1. (100) Ag2 O4 W1 surface (space group C2): an ML model of the study of adsorption in HSE06 (starting from r²SCAN's structures) energy of adsorption of OH from the Heyd–Scuseria–Ernzerhof (HSE06) functional 1.89 eV
2. (130) Al1 Ca1 Fe6 Mg12 Zn7 surface (space group I-4): ML-BEEF-vdW, on RPBE's structures H adsorption energy (BEEF-vdW) -0.47 eV
3. (110) Ho3 P2 S1 surface (space group Immm): an ML model of the study of adsorption in HSE06+D4 (starting from r²SCAN's structures) CO adsorption energy (HSE06+D4) -0.76 eV
4. (001) Cu2 Nb3 Sc1 surface (space group P4/mmm): ML-RPBE ΔE_H (RPBE) -0.61 eV
5. (101) B2 Cd3 S6 surface (space group Pnnm): ML-RPBE ΔE_N (RPBE) 1.99 eV
6. (102) Ag1 Cu1 Hg1 Si1 Te4 surface (space group I-4): an ML model of the study of adsorption in HSE06 (starting from r²SCAN+rVV10's structures) adsorption energy E_ads of H at the HSE06 level -0.05 eV
7. Zn3InPTe3 (space group R3m), (10-11) surface: ML-RPBE ΔE_N (RPBE) 1.61 eV
8. (110) Au8 Cu2 Sc1 surface (space group C2/m): an ML model of the study of adsorption in HSE06 (starting from r²SCAN's structures) adsorption energy E_ads of O at the HSE06 level 0.94 eV
9. (11-20) C2 Ni2 Zr5 surface (space group P63mc): an ML model of the study of adsorption in HSE06+D4 (starting from r²SCAN's structures) CH3 adsorption energy (HSE06+D4) -0.54 eV
10. Rh4Cu4Zn6Se (space group Pm-3m), (211) surface: an ML model of the study of adsorption in HSE06 (starting from r²SCAN's structures) adsorption energy E_ads of F at the HSE06 level -0.46 eV
11. (101) Al1 Hf3 Pd4 surface (space group P4/mmm): ML-r2SCAN meta-GGA E_ad of H using r²SCAN -0.78 eV
12. (10-11) Bi2 Cu2 Zr1 surface (space group P-3m1): ML-RPBE ΔE_Cl (RPBE) -1.17 eV